Surrogate-model predictions

- tetragonal zirconia (P4₂/nmc, No. 137), diffusion of O-site Cl via O vacancies, q = +3: ML-DFT (r2SCAN) migration barrier 1.37 eV
- wurtzite aluminum nitride (P6₃mc, No. 186), diffusion of N-site O via N vacancies, q = +4: estimated hybrid DFT (HSE06) migration barrier 2.38 eV